# Surrogate-model predictions (not simulated directly)

We ran ML-r2SCAN on TiOs2Be in Fm-3m and found that its bulk modulus K is 262 GPa.